Estimates, from a fitted model

For each compound: ML-estimated thermal conductivity λ [W/(cm K)]; ML-estimated bulk modulus [GPa]; ML-estimated volume per atom V₀ [Å³]
Bi2C3: 0.11 43.5 19.55
Zr5SiSb2: 0.062 116 21.1
AgBr$_6$Cs$_2$Tb: 0.0035 21.2 35.3
KO$_4$Yb$_2$: 0.032 99 14.60
rhombohedral HfLi$_2$O$_6$W (R3, no. 146): 0.033 122 10.70
cubic EuO$_3$Re (Pm-3m, no. 221): 0.064 186 12.41
AlGa$_2$V: 0.072 116 14.82
CaFeTe: 0.030 46.8 24.4
O$_4$PtSr$_2$: 0.028 130 14.01
KY(MoO4)2: 0.031 61 14.64
RbZn4Sb3: 0.020 29.7 26.7
Mg(AgO)2: 0.038 113 13.06
CaMg3GeAs4: 0.018 50 23.2
As$_2$BeGe: 0.37 78 19.59
VTe$_{0.4}$Se$_{4.6}$: 0.009 20.4 25.2
Ba$_3$O$_8$Ta$_2$: 0.019 74 17.21
Ba$_4$Se$_{10}$Zr$_3$: 0.0068 58 29.0
S3Sr (P-421m): 0.018 42.4 22.5
CePd2Sb2: 0.11 82 22.1
Mn$_{0.45}$Fe$_{0.55}$Sn$_2$: 0.10 81 19.26
Ba0.63Sr0.37F2: 0.032 59 18.37
rhombohedral Bi$_{0.15}$Sb$_{1.85}$Te$_3$ (R-3m, no. 166): 0.012 37.0 32.0
Nb$_2$Pb$_2$PdS$_4$: 0.040 72 20.6
Gd$_2$NiO$_4$: 0.030 149 12.44
O$_6$TeTl$_2$Zr: 0.023 119 14.16
AgP$_2$Yb: 0.09 90 18.46
NO$_2$PrZr: 0.041 175 13.67
AgBi3Se5: 0.0063 48.2 27.2
Ga$_2$Mg$_2$Se$_5$: 0.030 41.3 23.5
Mg$_2$P$_2$Yb: 0.041 63 21.3
Ta3CrSe6: 0.019 86 19.76
AgAlCaF$_6$: 0.015 68 13.00